amorphous 73.4TiO₂-26.6Ta₂O₅ (mol%) was studied in ML-r²SCAN (remark: a learned potential made the glass), where its E_form equals -2.72 eV/atom. Within ML-r²SCAN, a-Si₀.₆₈Al₀.₃₂O₁.₃₆₁N₀.₃₁₉ (remark: a learned potential made the glass) is found to have an E_form of -2.55 eV/atom. Within ML-r²SCAN, amorphous 83SiO₂-9.4Sc₂O₃-7.6La₂O₃ (mol%) (remark: a learned potential made the glass) is found to have an E_form of -3.13 eV/atom. Within ML-r²SCAN, amorphous S71Y29 oxide (remark: a learned potential made the glass) is found to have an E_form of -2.57 eV/atom.